Machine-learning estimates, not calculations

Within estimated HSE06 hybrid DFT, C on Ga's site next to La on Ga's site in wurtzite GaN in P63mc is found to have a binding energy E$_b$ for neutral defects (positive means attraction) of 1.04 eV. The O interstitial next to an Y-for-Al substitution in wurtzite aluminium nitride was studied in ML-estimated HSE06 hybrid DFT, where its binding energy E$_b$ for (Y$_\text{Al}$–O$_\text{i}$) (q = +1) formed from Y$_\text{Al}$ (q = 0) + O$_\text{i}$ (q = +1) (positive means attraction) equals 0.58 eV. The Cl interstitial next to a Fe-for-Si substitution in 4H-carborundum in P6$_3$mc, no. 186 was studied in surrogate HSE06 hybrid DFT, where its binding energy E$_b$ for n-type limit, E$_F$ = E$_c$ (positive means attraction) equals 0.67 eV. Within ML-estimated HSE06 hybrid DFT, Na on Ga's site next to a vacancy of Ga in β-Ga2O3 in C2/m is found to have a binding energy E$_b$ for neutral defects (positive means attraction) of 2.35 eV. Within ML-HSE06 hybrid DFT, an Y-for-Si substitution next to an In-for-Si substitution in β-trisilicon tetranitride is found to have a binding energy E$_b$ for (In$_\text{Si}$–Y$_\text{Si}$) (q = +1) formed from In$_\text{Si}$ (q = 0) + Y$_\text{Si}$ (q = +1) (positive means attraction) of 0.41 eV. Within ML-HSE06 hybrid DFT, a Na-for-Ga substitution next to a N-for-As substitution in ZB gallium(III) arsenide is found to have a binding energy E$_b$ for (N$_\text{As}$–Na$_\text{Ga}$) (q = 0) formed from N$_\text{As}$ (q = 0) + Na$_\text{Ga}$ (q = 0) (positive means attraction) of 0.96 eV. Within surrogate HSE06 hybrid DFT, Mo on In's site next to interstitial Mn in bixbyite In2O3 in Ia-3 is found to have a binding energy E$_b$ for (Mo$_\text{In}$–Mn$_\text{i}$) (q = +5) formed from Mo$_\text{In}$ (q = +3) + Mn$_\text{i}$ (q = +2) (positive means attraction) of -2.01 eV. Within estimated HSE06 hybrid DFT, a P-for-Si substitution next to a P-for-O substitution in α-quartz silicon dioxide in P3$_2$21, no. 154 is found to have a binding energy E$_b$ for (P$_\text{O}$–P$_\text{Si}$) (q = +2) formed from P$_\text{O}$ (q = +1) + P$_\text{Si}$ (q = +1) (positive means attraction) of -0.23 eV. The F interstitial next to a Na-for-Hf substitution in monoclinic hafnium dioxide in P2$_1$/c, no. 14 was studied in estimated HSE06 hybrid DFT, where its binding energy E$_b$ for neutral defects (positive means attraction) equals 0.84 eV. A Mo-for-Si substitution next to a Cl-for-O substitution in zircon (ZrSiO$_4$) was studied in surrogate HSE06 hybrid DFT, where its binding energy E$_b$ for p-type limit, E$_F$ = E$_v$ (positive means attraction) equals -0.52 eV. Within ML-HSE06 hybrid DFT, a Fe-for-Zr substitution next to a C-for-O substitution in monoclinic zirconium oxide in P2$_1$/c, no. 14 is found to have a binding energy E$_b$ for (C$_\text{O}$–Fe$_\text{Zr}$) (q = +1) formed from C$_\text{O}$ (q = +2) + Fe$_\text{Zr}$ (q = -1) (positive means attraction) of 2.48 eV. The Ni interstitial next to the Fe interstitial in diamond (carbon) was studied in surrogate HSE06 hybrid DFT, where its binding energy E$_b$ for (Fe$_\text{i}$–Ni$_\text{i}$) (q = 0) formed from Fe$_\text{i}$ (q = 0) + Ni$_\text{i}$ (q = 0) (positive means attraction) equals 1.88 eV. Within surrogate HSE06 hybrid DFT, Ca on Al's site next to Cu on Al's site in θ-Al2O3 in C2/m is found to have a binding energy E$_b$ for (Ca$_\text{Al}$–Cu$_\text{Al}$) (q = -2) formed from Ca$_\text{Al}$ (q = -1) + Cu$_\text{Al}$ (q = -1) (positive means attraction) of -0.22 eV. Ca on Zr's site next to Y on Hf's site in HfZrO4 in Pc (an ordered alloy) was studied in ML-HSE06 hybrid DFT, where its binding energy E$_b$ for neutral defects (positive means attraction) equals 0.6 eV. The Li interstitial next to a B-for-Ge substitution in hexagonal germanium oxide was studied in estimated HSE06 hybrid DFT, where its binding energy E$_b$ for (B$_\text{Ge}$–Li$_\text{i}$) (q = +1) formed from B$_\text{Ge}$ (q = 0) + Li$_\text{i}$ (q = +1) (positive means attraction) equals 0.54 eV. Within estimated HSE06 hybrid DFT, the F interstitial next to a Ca-for-Zn substitution in zincite (zinc(II) oxide) is found to have a binding energy E$_b$ for (Ca$_\text{Zn}$–F$_\text{i}$) (q = 0) formed from Ca$_\text{Zn}$ (q = 0) + F$_\text{i}$ (q = 0) (positive means attraction) of 0.59 eV.